* DyRh2Ge2(001) slab [I4/mmm, no. 139]: ML-PBEsol vacuum work function 2.93 eV
* Sr2AgPtAu10 [Pm, no. 6]: ML-r2SCAN formation energy per atom -0.39 eV atom⁻¹
* Al6Ga4Ge5O25 [Imm2], (010) surface: ML-RPBE OH adsorption energy (RPBE) 1.34 eV
* a-Ge21.3Si7.3Ti4.7O66.7: ML-r2SCAN with HSE06's shift (remark: a learned potential made the glass; this method failed a lab check) predicted Tauc optical gap 5.10 eV
* a-Hf18.7Zr11.5Ta2.6O67.1: ML-r2SCAN+rVV10 (remark: a learned potential made the glass) ΔE_form -3.65 eV atom⁻¹
* Bi2ZnZrO6 [R3, no. 146]: ML-r2SCAN+rVV10 formation energy per atom -2.07 eV atom⁻¹
* bilayer TaSe2Te2: ML-r2SCAN+rVV10 (remark: this method failed a lab check) work of separation 0.308 J/m^2
* Ir(100) contact to 1L arsenene: ML-r2SCAN+rVV10 with HSE06 band edges (remark: this method failed a lab check) n-SBH 0.95 eV
* Pd(100) contact to 1L h-BN: ML-r2SCAN+rVV10 with HSE06 band edges (remark: this method failed a lab check) n-SBH 2.88 eV
* TaC(100) contact to 1L SnSe2: ML-r2SCAN+rVV10 with HSE06 band edges (remark: this method failed a lab check) n-SBH 0.02 eV
* NaBeCl3 [P-1, no. 2]: ML-r2SCAN+rVV10 B0 18.6 GPa
* Nb6Mo5Ge(010) slab [Immm, no. 71]: ML-RPBE RPBE-calculated hydrogen adsorption energy ΔE_H* -0.84 eV
* AgSbTe [C2/m, no. 12]: ML-HSE06 predicted band-gap energy 0.00 eV
* SrCa2O3 [I4/mmm, no. 139], Ru interstitial defect (Ru_i): an ML model of the study of a defect (r2SCAN, against HSE06's band edges) (remark: further charges may be stable) ΔHf of the defect at EF = E_VBM + Eg/2 in its most favorable growth limit 6.92 eV
* Ca2RhAu [Amm2, no. 38]: ML-r2SCAN modulus of rigidity 24.5 GPa
* ZnTe(001)–ZrSi2 interface: ML-r2SCAN interfacial energy σ 0.20 J/m^2